Surrogate-model predictions

Task: estimate the ML-r²SCAN+rVV10 result for Sb2Se3(100) on top of ThOS(001).
Answer: work of separation 0.39 J m-2

Q: What does ML-r²SCAN+rVV10 give for DyNiSb(100) on top of ZnF2(101)?
A: The work of separation is 1.72 J m-2.